Learned estimates of DFT results for real and hypothetical materials (not calculations).

## CrB (111)/Li₂O (111) contact, fit 2
ML-r2SCAN+rVV10 with HSE06 band edges results
remark: this method failed a lab check
n-type barrier height: 4.97 eV

## amorphous As73Y27 oxide
ML-HSE06 results
remark: a learned potential made the glass
estimated band gap Eg including band-tail states: 4.64 eV

## MgNi₆Si [Cmmm, no. 65]
ML-r2SCAN results
unscreened plasma frequency: 3.63 eV

## bilayer SnSe
ML-r2SCAN+rVV10 results
remark: this method failed a lab check
work of separation: 0.494 J m-2

## Zn₁₇Ca₂ [R-3m, no. 166]
ML-r2SCAN results
formation enthalpy: -0.21 eV atom⁻¹

## (110) Ti₈Mg surface [I4/mmm, no. 139]
ML-r2SCAN results
E_surf: 1.74 J m-2

## (0001) tristrontium tungstate surface [R-3, no. 148]
ML-r2SCAN+rVV10 results
E_surf: 1.04 J m-2

## In₀.₃₁₂₅Ga₀.₆₈₇₅As/Al₀.₃₁₂₅Ga₀.₆₈₇₅As₀.₄₃₇₅Sb₀.₅₆₂₅, strained to ZnSe₀.₉₃₇₅Te₀.₀₆₂₅ (001)
ML-HSE06 + SOC results
remark: this method failed a lab check
Ec(Al₀.₃₁₂₅Ga₀.₆₈₇₅As₀.₄₃₇₅Sb₀.₅₆₂₅) - Ec(In₀.₃₁₂₅Ga₀.₆₈₇₅As): 0.67 eV

## FeSF [Pmn2₁, no. 31]
ML-HSE06 results
estimated bandgap: 1.76 eV

## Sc₁₁Tl₅O₂₄ [P1, no. 1]
ML-HSE06 results
ε∞: 4.52

## RuAs₂ (001)/Sb₂S₃ (100)
ML-r2SCAN+rVV10 with HSE06 band edges results
Ev(RuAs₂) - Ev(Sb₂S₃): 0.63 eV

## FePaErKSb₃ [F-43m, no. 216]
ML-r2SCAN results
static dielectric constant: 25.6

## Ba₃Si₂Pd₃O₁₃ [Cmmm, no. 65]
ML-r2SCAN, without spin-orbit coupling, over all directions results
conduction-band effective mass: 1.53 mₑ

## In₀.₇₅Al₀.₂₅As₀.₈₁₂₅P₀.₁₈₇₅/AlAs₀.₆₈₇₅P₀.₃₁₂₅, strained to GaAs (001)
ML-HSE06 + SOC results
remark: this method failed a lab check
Ev(In₀.₇₅Al₀.₂₅As₀.₈₁₂₅P₀.₁₈₇₅) - Ev(AlAs₀.₆₈₇₅P₀.₃₁₂₅): 0.68 eV

## SrZrO₃/LaAl₀.₂₅Sc₀.₇₅O₃, strained to KTa₀.₅Nb₀.₅O₃ (001)
an ML model of a dielectric-dependent hybrid + SOC results
remark: this method failed a lab check
Ec(LaAl₀.₂₅Sc₀.₇₅O₃) - Ec(SrZrO₃): 0.94 eV

## AuRh₅Ir₃Zn₂Sc₈ [P2/m, no. 10]
ML-r2SCAN results
unscreened plasma frequency: 3.81 eV

## Li (111) on an AgAlTe₂ (101) substrate
ML-r2SCAN+rVV10 results
remark: this method failed a lab check
work of separation: 1.31 J m-2

## Os₁₂Sn₃Ga₁₀Zr₇ [Cmmm, no. 65]
ML-r2SCAN results
unscreened plasma frequency: 2.18 eV

## Al₃Ni₂U [P6/mmm, no. 191]
ML-r2SCAN results
formation enthalpy: -0.52 eV atom⁻¹

## Ir(111) on VSi-ended V3Si(001) (A15 structure)
ML-r2SCAN+rVV10 results
remark: this method failed a lab check
work of separation: 5.37 J m-2

## magnesium fluoride [Pbcn, no. 60], interstitial hydrogen (Hᵢ)
ML-r2SCAN with HSE06 band edges results
remark: further charges may be stable
(+/0) charge transition level above the VBM: 6.81 eV

## a-(B2O3)0.563(ZrO2)0.319(Y2O3)0.118
ML-r2SCAN+rVV10 results
remark: a learned potential made the glass
Young's modulus E: 75 GPa

## (110) CuAg₂SbS₄ surface [I-4, no. 82], from the bulk band edges
ML-HSE06 results
E_vac − E_VBM: 6.27 eV

## Ni₆GeO₈ [Fm-3m, no. 225], germanium vacancy (V_Ge) diffusion, ion charge: 2, path: the easiest
ML-r2SCAN+U on a learned potential's paths results
migration barrier: 2.16 eV